Machine-learning estimates, not calculations

PbS(100)/tetragonal BaTiO3(110) junction by surrogate r2SCAN+rVV10 → W_sep 0.6 J m⁻²